Calculated results with some random noise added

Q: What does approximate HSE06 give for a nearest-neighbor pair of a Ga vacancy and a Mg_Zn substitution in crystalline InGaZnO4, with Ga and Zn ordered in rows (remark: v_Ga can rearrange into a lower defect)?
A: The association energy for Mg_Zn(0) + v_Ga(-3) → Mg_Zn–v_Ga(-3) is 0.39 eV.

Q: What does approximate HSE06 give for F on O's site next to a vacancy of O in HfZrO4 in Pc (an ordered alloy)?
A: The binding energy (positive if they attract) (F_O(+1) + v_O(0) → F_O–v_O(+1)) is 0.58 eV.

Task: estimate the approximate HSE06 result for the C_N substitutional defect with one Zr atom in place of a host Al atom as its nearest neighbour in wurtzite AlN in P63mc.
Answer: binding energy associated with C_N(-1) + Zr_Al(0) → C_N–Zr_Al(-1) -0.24 eV

Q: What does approximate HSE06 give for C on O's site next to Mg on Si's site in α-quartz SiO2 in P3221 (remark: C_O–Mg_Si(+1) may not be converged)?
A: The defect-pair binding energy for C_O(+2) + Mg_Si(-1) → C_O–Mg_Si(+1) is 7.54 eV.

Q: What does approximate HSE06 give for In on Hf's site next to Sc on Hf's site in monoclinic HfO2?
A: The binding energy with pair and constituents neutral is 0.26 eV.

Q: What does approximate HSE06 give for S on N's site next to interstitial H in cubic BN (remark: S_N–H_i(+2) is lower with its parts further apart)?
A: The binding energy (positive if they attract) (Fermi level at the valence band's top) is -0.78 eV.

Task: estimate the approximate HSE06 result for the nearest-neighbour configuration of O at a site normally held by N and Mn on the Ga sublattice in wurtzite GaN.
Answer: binding energy for Mn_Ga(-1) + O_N(+1) → Mn_Ga–O_N(0) 0.85 eV

Q: What does approximate HSE06 give for F on C's site next to interstitial N in 4H-SiC (remark: F_C–N_i can rearrange into a lower defect; N_i can rearrange into a lower defect)?
A: The fixed-charge binding energy for F_C(+1) + N_i(0) → F_C–N_i(+1) is 4.63 eV.

Q: What does approximate HSE06 give for a H_i interstitial beside the O vacancy in hexagonal La2O3 (remark: the atom fills the vacancy)?
A: The E_B (neutral) is 3.13 eV.

Q: What does approximate HSE06 give for Mg substituting for Al adjacent to Mg substituting for Al in alpha-Al2O3?
A: The energy released by the reaction Mg_Al(-1) + Mg_Al(-1) → Mg_Al–Mg_Al(-2) is -0.58 eV.

Q: What does approximate HSE06 give for the Mg_Ga substitutional defect and the Li_i defect side by side in zinc-blende GaAs?
A: The binding energy evaluated at the conduction band's bottom is 0.6 eV.

Q: What does approximate HSE06 give for a vacant P site immediately neighbouring a single Se atom replacing P in cubic InP in F-43m?
A: The reaction energy gain for Se_P(+1) + v_P(+1) → Se_P–v_P(+2) is 0.14 eV.

Task: estimate the approximate HSE06 result for the B_Ge-H_i complex in germanium.
Answer: binding energy (attraction positive) for B_Ge(-1) + H_i(+1) → B_Ge–H_i(0) 0.42 eV

Task: estimate the approximate HSE06 result for a complex of Ca substituting for Zr and substitutional Ca on the Zr sublattice in monoclinic ZrO2 in P21/c (remark: the host may rearrange around Ca_Zr–Ca_Zr(0); the host may rearrange around Ca_Zr(0)).
Answer: binding energy of the complex formed via Ca_Zr(0) + Ca_Zr(0) → Ca_Zr–Ca_Zr(0) -0.07 eV

Task: estimate the approximate HSE06 result for a single Be vacancy and one F atom in place of a host O atom side by side in wurtzite BeO.
Answer: binding energy (attraction positive) for F_O(-1) + v_Be(-2) → F_O–v_Be(-3) 0.01 eV

Q: What does approximate HSE06 give for N on O's site next to a vacancy of O in rhombohedral LaAlO3 in R-3c?
A: The binding energy of the pair in charge state +2 is 0.71 eV.

Task: estimate the approximate HSE06 result for F substituting for O paired with Si substituting for Hf in hafnon, HfSiO4.
Answer: binding energy associated with F_O(+1) + Si_Hf(+1) → F_O–Si_Hf(+2) 0.51 eV

Q: What does approximate HSE06 give for Au replacing a Si atom paired with Bi replacing a Si atom in diamond cubic Si in Fd-3m?
A: The stabilization energy of the pair in Au_Si(0) + Bi_Si(+1) → Au_Si–Bi_Si(+1) is 0.28 eV.

Q: What does approximate HSE06 give for Zr at a site normally held by Ga as a nearest neighbour of substitutional Si on the Ga site in β-Ga2O3 in C2/m?
A: The complex binding energy with E_F at the host's own trapped hole's level is -0.41 eV.

Task: estimate the approximate HSE06 result for a nearest-neighbor pair of Ga on the Zn site and F on the O site in wurtzite ZnO.
Answer: Fermi-level-dependent binding energy at the valence band's top -0.92 eV

Task: estimate the approximate HSE06 result for the nearest-neighbour configuration of one N atom in place of a host Te atom and the P_Te substitutional defect in zinc-blende ZnTe.
Answer: binding energy evaluated at the conduction band's bottom -0.29 eV

Task: estimate the approximate HSE06 result for a nearest-neighbor pair of a vacancy on the aluminum site and oxygen replacing an arsenic atom in zinc-blende AlAs (remark: v_Al(+1) can rearrange into a lower defect; v_Al can rearrange into a lower defect).
Answer: binding energy at E_F = the valence band's top 1.18 eV

Task: estimate the approximate HSE06 result for a complex of K on the Sn sublattice and a single In atom replacing Sn at nearest-neighbour separation in litharge-type SnO.
Answer: equilibrium binding energy at mid-gap 0.12 eV

Task: estimate the approximate HSE06 result for a vacancy of Si next to interstitial O in β-Si3N4 (remark: v_Si–O_i(-4) may not be converged; v_Si–O_i can rearrange into a lower defect; v_Si can rearrange into a lower defect; the host may rearrange around O_i(-2)).
Answer: charge-conserving binding energy for v_Si(-2) + O_i(-2) → v_Si–O_i(-4) -0.12 eV